Estimated by a model fitted to DFT

ML-HSE06 gives C on O's site next to Lu on Al's site in alpha-Al2O3 (R-3c) (remark: shallow levels aren't counted) a transition level above valence band (+6/+4) of 0.92 eV. ML-HSE06 predicts that Be on Si's site next to N on O's site in alpha-quartz SiO2 (P3221) has a binding energy (positive if they attract) (Be_Si(-2) + N_O(-1) → Be_Si–N_O(-3)) of -2.28 eV. surrogate HSE06 predicts that As at the In position adjacent to Ag at the In position (As_In–Ag_In) in zinc-blende InP (F-43m) has a binding energy (positive if they attract) (between neutral defects) of 1.98 eV. ML-estimated HSE06 gives a Hf vacancy adjacent to Te at the O position (V_Hf–Te_O) in polar orthorhombic HfO2 (Pca21) a binding energy (positive if they attract) (Fermi level at mid-gap) of 2.54 eV. ML-estimated HSE06 predicts that Ga on Si's site next to interstitial Li in zinc-blende SiGe (F-43m) (an ordered alloy) has a binding energy (positive if they attract) (Ga_Si(-1) + Li_i(+1) → Ga_Si–Li_i(0)) of 0.43 eV. surrogate HSE06 predicts that a Li interstitial adjacent to C at the Ga position (Li_i–C_Ga) in wurtzite GaN (P63mc) has a binding energy (positive if they attract) (C_Ga(+1) + Li_i(+1) + 2 e⁻ → C_Ga–Li_i(0)) of 0.95 eV. ML-estimated HSE06 predicts that S on O's site next to interstitial O in β-Ga2O3 (C2/m) has a binding energy (positive if they attract) (between neutral defects) of 0.58 eV. ML-predicted HSE06 gives a Si vacancy adjacent to Nb at the Si position (V_Si–Nb_Si) in zircon-type ZrSiO4 a binding energy (positive if they attract) (between neutral defects) of 3.37 eV. ML-predicted HSE06 gives a B vacancy adjacent to Na at the B position (V_B–Na_B) in zinc-blende BN a binding energy (positive if they attract) (Na_B(-2) + v_B(-1) → Na_B–v_B(-3)) of 0.76 eV. surrogate HSE06 gives Mg on La's site next to N on O's site in hexagonal La2O3 (P-3m1) (remark: shallow levels aren't counted) a transition level above valence band (+4/+3) of 1.51 eV. surrogate HSE06 predicts that N on O's site next to O on Zr's site in monoclinic ZrO2 (P21/c) has a binding energy (positive if they attract) (N_O(+1) + O_Zr(0) → N_O–O_Zr(+1)) of 2.47 eV. ML-HSE06 gives Zn at the Ti position adjacent to Hf at the Ti position (Zn_Ti–Hf_Ti) in anatase TiO2 (remark: shallow levels aren't counted) a transition level above valence band (0/-2) of 1.17 eV. ML-predicted HSE06 gives a F interstitial adjacent to Fe at the Sc position (F_i–Fe_Sc) in cubic Sc2O3 (Ia-3) (remark: shallow levels aren't counted) a transition level above valence band (0/-1) of 1.6 eV. estimated HSE06 predicts that Fe on Ga's site next to Li on Ga's site in zinc-blende GaAs (F-43m) has a binding energy (positive if they attract) (Fe_Ga(-1) + Li_Ga(-2) → Fe_Ga–Li_Ga(-3)) of -0.61 eV. ML-predicted HSE06 gives a vacancy of F next to interstitial Cu in CaF2 (Fm-3m) a binding energy (positive if they attract) (between neutral defects) of 2.21 eV. ML-HSE06 gives a F interstitial adjacent to S at the O position (F_i–S_O) in rutile SnO2 (P42/mnm) a binding energy (positive if they attract) (S_O(+4) + F_i(-1) → S_O–F_i(+3)) of 2.33 eV.